Q: What does ML-r2SCAN+rVV10 shifted to the HSE06 gap give for LiRbCsCl₃ (Cmcm, #63)?
A: The optical absorption edge at 1 μm⁻¹ (direct transitions only) is 6.55 eV.

Task: estimate the ML-r2SCAN shifted to the HSE06 gap result for InBa₃N₃ (P6₃/m, #176).
Answer: optical absorption edge at 1 μm⁻¹ (direct transitions only) 1.30 eV

Q: What does ML-r2SCAN shifted to the HSE06 gap+SOC give for Ba₈P₃NCl₄ (R3̄m, #166)?
A: The optical absorption edge at 1 μm⁻¹ (direct transitions only) is 1.63 eV.

Q: What does ML-r2SCAN+rVV10 shifted to the HSE06 gap give for Sn₁₁H₁₃N₅ (C2/c, #15)?
A: The optical absorption edge at 1 μm⁻¹ (direct transitions only) is 1.95 eV.

Task: estimate the ML-r2SCAN shifted to the HSE06 gap result for BiAgDyLiO₄ (C2, #5).
Answer: optical absorption edge at 1 μm⁻¹ (direct transitions only) 3.40 eV

Task: estimate the ML-r2SCAN+rVV10 shifted to the HSE06 gap result for GaAsS3 (P-31m).
Answer: optical absorption edge at 1 μm⁻¹ (direct transitions only) 1.90 eV

Task: estimate the ML-r2SCAN shifted to the HSE06 gap result for HgZr₁₂B₂Cl₃₀ (Cmce, #64).
Answer: optical absorption edge at 1 μm⁻¹ (direct transitions only) 1.84 eV

Q: What does ML-r2SCAN shifted to the HSE06 gap give for CaFe2O4-type Dy₂BaS₄?
A: The optical absorption edge at 1 μm⁻¹ (direct transitions only) is 3.38 eV.

Q: What does ML-r2SCAN+U shifted to the HSE06 gap give for TcF₃ (P2₁/c, #14)?
A: The optical absorption edge at 1 μm⁻¹ (direct transitions only) is 2.03 eV.

Q: What does ML-r2SCAN shifted to the HSE06 gap give for PbCs₂Te₃O₁₂ (R3̄m, #166)?
A: The optical absorption edge at 1 μm⁻¹ (direct transitions only) is 3.01 eV.

Q: What does ML-r2SCAN+rVV10 shifted to the HSE06 gap give for Rb₂PoBr₆ (Fm3̄m, #225)?
A: The optical absorption edge at 1 μm⁻¹ (direct transitions only) is 3.32 eV.

Q: What does ML-r2SCAN+rVV10 shifted to the HSE06 gap give for V₂NiCs₄Te₈ (C2/m, #12)?
A: The optical absorption edge at 1 μm⁻¹ (direct transitions only) is 1.31 eV.

Q: What does ML-r2SCAN+rVV10 shifted to the HSE06 gap give for LiNaRbBr₃ (C2/m, #12)?
A: The optical absorption edge at 1 μm⁻¹ (direct transitions only) is 5.45 eV.

Q: What does ML-r2SCAN+rVV10 shifted to the HSE06 gap give for Cs₃Sn₂As₃Pd₃S₁₈ (P1̄, #2)?
A: The optical absorption edge at 1 μm⁻¹ (direct transitions only) is 2.69 eV.

Q: What does ML-r2SCAN shifted to the HSE06 gap give for LaSr₂SbO₆ (P2₁/c, #14)?
A: The optical absorption edge at 1 μm⁻¹ (direct transitions only) is 6.08 eV.

Task: estimate the ML-r2SCAN shifted to the HSE06 gap+SOC result for Sr₂CaNa₃NSb₂ (Amm2, #38).
Answer: optical absorption edge at 1 μm⁻¹ (direct transitions only) 1.37 eV

Q: What does ML-r2SCAN shifted to the HSE06 gap give for V₂Zn₃O₈ (P1̄, #2)?
A: The optical absorption edge at 1 μm⁻¹ (direct transitions only) is 4.41 eV.

Q: What does ML-r2SCAN+U shifted to the HSE06 gap give for ordered MnSn₀.₅Si₀.₅O₃ (Pbcn, #60)?
A: The optical absorption edge at 1 μm⁻¹ (direct transitions only) is 3.86 eV.

Q: What does ML-r2SCAN+rVV10 shifted to the HSE06 gap give for AlBr₃ (P2₁/c, #14)?
A: The optical absorption edge at 1 μm⁻¹ (direct transitions only) is 5.52 eV.

Q: What does ML-r2SCAN+U shifted to the HSE06 gap give for RbGeAs₂O₇ (P2₁/c, #14)?
A: The optical absorption edge at 1 μm⁻¹ (direct transitions only) is 4.93 eV.

Q: What does ML-r2SCAN+rVV10 shifted to the HSE06 gap give for C₁₁H₁₈F₃PO₃ (P2₁/m, #11)?
A: The optical absorption edge at 1 μm⁻¹ (direct transitions only) is 5.44 eV.

Q: What does ML-r2SCAN shifted to the HSE06 gap give for Na4LaPu3Se8 (R-3m)?
A: The optical absorption edge at 1 μm⁻¹ (direct transitions only) is 2.29 eV.

Q: What does ML-r2SCAN+rVV10 shifted to the HSE06 gap give for K3Na2GeAs3 (Cmce)?
A: The optical absorption edge at 1 μm⁻¹ (direct transitions only) is 1.51 eV.

Q: What does ML-r2SCAN shifted to the HSE06 gap give for ErRbS₂O₈ (Pm, #6)?
A: The optical absorption edge at 1 μm⁻¹ (direct transitions only) is 8.12 eV.

Q: What does ML-r2SCAN shifted to the HSE06 gap give for Ca₂PbSbO₆ (P1, #1)?
A: The optical absorption edge at 1 μm⁻¹ (direct transitions only) is 1.89 eV.

Task: estimate the ML-r2SCAN+U shifted to the HSE06 gap result for CoZnCa₃O₆ (R3̄c, #167).
Answer: optical absorption edge at 1 μm⁻¹ (direct transitions only) 2.92 eV

Task: estimate the ML-r2SCAN+rVV10 shifted to the HSE06 gap result for Bi2TeSBr2 (P21).
Answer: optical absorption edge at 1 μm⁻¹ (direct transitions only) 2.21 eV

Q: What does ML-r2SCAN+rVV10 shifted to the HSE06 gap give for Al₂CuCsTe₄ (I4̄2m, #121)?
A: The optical absorption edge at 1 μm⁻¹ (direct transitions only) is 2.02 eV.

Q: What does ML-r2SCAN+U shifted to the HSE06 gap give for CdHf3(BO3)4 (C2/m)?
A: The optical absorption edge at 1 μm⁻¹ (direct transitions only) is 1.98 eV.

Task: estimate the ML-r2SCAN+rVV10 shifted to the HSE06 gap result for Sc₆Mg₃K₄Te₁₂Se₄ (Immm, #71).
Answer: optical absorption edge at 1 μm⁻¹ (direct transitions only) 1.62 eV

Q: What does ML-r2SCAN+U+rVV10 shifted to the HSE06 gap give for Ti2IBr2F (Pmn21)?
A: The optical absorption edge at 1 μm⁻¹ (direct transitions only) is 2.97 eV.

Task: estimate the ML-r2SCAN+rVV10 shifted to the HSE06 gap result for GaYSrGeO₆ (R3, #146).
Answer: optical absorption edge at 1 μm⁻¹ (direct transitions only) 5.34 eV